Approximate values: calculated results with some random noise added.

Using approximate PBE0, we find that the binding energy E_b ((Ti_Hf-Zr_Hf)′′ from Ti_Hf′′ + Zr_Hf×, positive means attraction) for the Zr_Hf–Ti_Hf pair in monoclinic hafnium oxide (P2₁/c) is -0.32 eV.
For reference, the approximate dielectric-dependent hybrid + spin-orbit coupling conduction band discontinuity ΔE_c (positive if higher in the second layer) for the interface of β-AlGaO₃ with β-Al₁.₂₅In₀.₂₅Ga₀.₅O₃, (001) orientation, at the in-plane lattice constant of β-Al₁.₂₅In₀.₂₅Ga₀.₅O₃ is about -0.33 eV.
The approximate DFT-r2SCAN intergranular segregation free energy for Cl in Mo at 500 K is -2.45 eV.
For reference, the approximate PBE0 trap level E_t − E_v (0/-1) for the Ta_Hf–N_O pair in polar orthorhombic hafnium oxide (Pca2₁) is 5.55 eV.
For Ti-vacancy-assisted migration of Ti-site Pd in hcp titanium, the approximate DFT-r2SCAN diffusion activation energy is 3.15 eV.
The approximate DFT-HSE06 trap level E_t − E_v (+1/0) for the Nᵢ–Sc_Ga pair in wurtzite gallium nitride (P6₃mc) is about 0.91 eV.
Using approximate DFT-HSE06, we find that the binding energy E_b (Fermi level in the middle of the gap, positive means attraction) for the Y_Al–B_Al pair in wurtzite aluminum nitride (P6₃mc) is 0.63 eV.
Result for a-Ti₀.₃₃(Si,Ge)0.67/Si₀.₅Ge₀.₅ (contact sample 1, dopant: C on Ge, plane 2, site 3, NN: 1 Ge, 3 Si), approximate r2SCAN (Ansatz, unrelaxed) level, energy of segregation from the bulk: about 0.16 eV.
